Neural-network predictions for possibly hypothetical materials.

With ML-r2SCAN, without spin-orbit coupling, averaged at 300 K, over all directions, we obtain for Li2LaYSe4 (P2/m) an average hole effective mass of 0.9 m_e.

With ML-r2SCAN+rVV10, we obtain for K2SrNpS4 (potassium strontium neptunium sulfide) (P2/m) a m_h* of 2.1 m_e.